# ML estimates for known or invented materials (not calculations)

Li₂BiAlSe₂S₂ [C2] / ML-r2SCAN shifted to the HSE06 gap / long-wavelength Δn: 0.173
AgPH2Se2 [C2/c] / ML-r2SCAN+rVV10 shifted to the HSE06 gap / long-wavelength Δn: 0.29
YC₆N₉ [Cmcm] / ML-r2SCAN shifted to the HSE06 gap / long-wavelength Δn: 0.58
Mg₂MoO₅ [C2] / ML-r2SCAN shifted to the HSE06 gap / long-wavelength Δn: 0.110
Gd2Si2O7 [P-1] / ML-r2SCAN shifted to the HSE06 gap / long-wavelength Δn: 0.0271
Ga₄PtH₆ [R3̄c] / ML-r2SCAN shifted to the HSE06 gap / long-wavelength Δn: 0.077
Li₄HfSe₄ [C2/m] / ML-r2SCAN shifted to the HSE06 gap / long-wavelength Δn: 0.183
C₆H₂₆Li₄O₁₀S₂ [P1̄] / ML-r2SCAN+rVV10 shifted to the HSE06 gap / long-wavelength Δn: 0.032